| crystal | method | remark | result |
|---|---|---|---|
| HfO2(010) (Pbca) grown on orthorhombic B2O3(100) | ML-r2SCAN+rVV10 with HSE06 band edges | - | VBM of HfO2 relative to B2O3 0.4 eV |
| orthorhombic BaPdS2(110) grown on trigonal BaMg2As2(0001) | ML-r2SCAN+rVV10 with HSE06 band edges | - | VBM of BaPdS2 relative to BaMg2As2 -0.7 eV |
| cubic NaCl(110) grown on half-Heusler HoNiSb(100) | ML-r2SCAN+rVV10 with HSE06 band edges | 4f levels left out | VBM of NaCl relative to HoNiSb -5.5 eV |
| F-43m NdPdBi(110) on P-3m1 La2O3(0001), fit 3 | ML-r2SCAN+rVV10 with HSE06 band edges | 4f levels left out | VBM of NdPdBi relative to La2O3 3.7 eV |